Surrogate-model predictions for possibly hypothetical materials (not first-principles results)

| crystal | space group | theory | remark | result |
|---|---|---|---|---|
| Amm2 SrNb6O16(010) covered by R-3m KSmS2(10-14) | - | ML-r²SCAN+rVV10 with HSE06 band edges | 4f levels left out | hole barrier from KSmS2 into SrNb6O16 1.58 eV |
| Ba3Hf2Au3(10-10) slab | P63/mcm | ML-r2SCAN | - | E_surf 0.47 J m-2 |
| CrFe8Ir2Pd | Pm | ML-r2SCAN | - | predicted energy gap 0.00 eV |
| C2/c ZnSiO3(110) on R-3m NaScO2(10-11) | - | ML-r²SCAN+rVV10 | this method failed a lab check | work of separation 1.27 J m-2 |